README: all listed values are machine-learned estimates of what the stated method would give and should not be cited as calculations or measurements. Some random noise has been added.

Q: What is the ML-HSE binding energy (positive if they attract) (between neutral defects) for a P substitutional on O adjacent to a Ta substitutional on In (P$_\text{O}$–Ta$_\text{In}$) in bixbyite indium oxide (Ia$\bar{3}$)? A: 0.5 eV.
In the ML-HSE description of a single lithium interstitial attached to a vacant site bordered by one Si in substitutional positions in diamond-cubic Ge (Fd-3m) (remark: all defects neutral), the interstitial-to-cluster binding energy is 1.79 eV.
According to ML-r2SCAN+rVV10, the film-substrate work of separation (including relaxation, with the impurity remaining on the surface where it is more stable) for CoSi(001) (FeSi structure) coated with Hf(0001), with boron at an areal density of 5.2 nm^-2 at the boundary (remark: this method has passed no lab check, and failed one on pairs that react) equals 4.41 J m⁻².
The ML-r²SCAN functional places the interface segregation energy for the B_Si substitutional defect at the interface of Si(001) with an overlayer of VGe<sub>2</sub> (CrSi2 type) (remark: an idealized interface) at -0.8 eV.
Modelling Zr(0001) on TiSi(110) (FeB structure) with 8.1 atoms/nm² of carbon between them (remark: this method has passed no lab check, and failed one on pairs that react) with ML-r2SCAN+rVV10, one finds that the relaxed separation work is 2.6 J m⁻².
In ML-r²SCAN, the dopant segregation energy associated with bismuth on the Si sublattice at the interface of Hf on Si(110) (remark: an idealized interface) is -1.4 eV.
Using ML-r²SCAN, we find that the best-site segregation energy for the a-Sc<sub>0.6</sub>La<sub>0.4</sub>O<sub>1.5</sub>/Si(001) heterointerface hosting the Nb_i defect (remark: an idealized interface; a learned potential made the glass) is about 0.2 eV.
With exchange and correlation described by ML-r²SCAN, the solute segregation energy (energy with the dopant at its preferred interface site less that with it in the semiconductor) for the arsenic-on-Si substitution at the interface between TiSi<sub>2</sub> (C54) and SiGe(110) (remark: an idealized interface) is about -1.34 eV.
Using ML-HSE, we find that the binding energy (positive if they attract) (between neutral defects) for La-site Ni adjacent to Pd in an interstitial position (Ni_{La}–Pdᵢ) in hexagonal lanthanum(III) oxide is about 2.2 eV.
Here the minimum segregation energy (interface minus semiconductor interior, at the most favourable site) for an extra copper atom between lattice sites at the buried interface of Zr<sub>2</sub>Si (relaxed from COD 2310931)-covered Ge(111) (remark: an idealized interface) is given by ML-r²SCAN as -2.6 eV.
If ML-r²SCAN is used for an interface between a-Y<sub>0.8</sub>Ta<sub>0.2</sub>O<sub>1.7</sub> and SiGe<sub>3</sub>(001) containing magnesium substituting for Si (remark: an idealized interface; a learned potential made the glass), the resulting interfacial segregation energy is -1.7 eV.
System: a pair made of a Co interstitial defect and a Sc atom occupying an Y lattice site in C-type Y2O3; functional: ML-HSE; pair binding energy for neutral pair from neutral constituents (positive if bound): 1.3 eV.
With ML-r²SCAN, the minimum segregation energy (interface minus semiconductor interior, at the most favourable site) for the ZrPt<sub>3</sub> (relaxed from COD 1522858)/Si(111) heterointerface hosting gallium on a host lattice site (remark: an idealized interface) is about -0.8 eV.
Here the dopant segregation energy (best interface site relative to the semiconductor interior, negative if the interface is preferred) for interstitial nickel in the interfacial region of PdAs<sub>2</sub>/Si(001) (remark: an idealized interface) is given by ML-r²SCAN as -1.5 eV.
